According to an ML model of a dielectric-dependent hybrid+SOC, the SrZr₀.₇₅Sn₀.₂₅O₃/Ba₀.₅Ca₀.₅TiO₃ heterojunction, coherently strained to (001)-oriented La₀.₅Bi₀.₅Ga₀.₇₅In₀.₂₅O₃ (remark: this method failed a lab check) has a conduction band offset (Ba₀.₅Ca₀.₅TiO₃ relative to SrZr₀.₇₅Sn₀.₂₅O₃) of -2.3 eV.